Properties predicted by machine learning for known or invented materials.

Compound	Symmetry	Case	Functional	Remark	Result
B2 Cr1 Zr1	#62	-	ML-r2SCAN	-	modulus of elasticity in shear 171 GPa
Au3 Cu3 Sn5 Sr5	#6	V_Cu× defect, copper chemical potential at its upper limit	ML-r2SCAN	-	defect formation energy 0.36 eV
Ni7 Sn1 Zn4	#2	-	ML-r2SCAN	-	modulus of elasticity in shear 57 GPa
ordered Ge0.25Si0.75O2	#154	Cl_O defect	ML-r²SCAN with HSE06 band edges	further charges may be stable	ε(+1/0) − Ev 4.32 eV